Surrogate-model predictions

| formula | system | functional | remark | charge-state transition level (2+/+) under the CBM [eV] |
|---|---|---|---|---|
| diamond cubic Si | (As(Si)–Coᵢ) defect complex | ML-estimated hybrid DFT (HSE06) | shallow levels aren't counted | 0.48 |